Estimates from a network trained on simulations for real and hypothetical materials (not first-principles results):

[ML-DFT (r2SCAN)] Ca3Zn2Si4 (C2/m, monoclinic): interband imaginary permittivity ε″ at 0.5 eV = 14.5